ML estimates for possibly hypothetical materials.

Dy2Sc2Fe3Si4Pt3 (space group I-4m2) was studied in ML-DFT-r2SCAN, where its ρλ product along the best axis equals 31.4 ×10⁻¹⁶ Ω m².

Within ML-r²SCAN+U, Mg3Fe2Ni2BiPb2O15 (space group Immm, No. 71) is found to have a ρλ product along the best axis of 99 ×10⁻¹⁶ Ω m².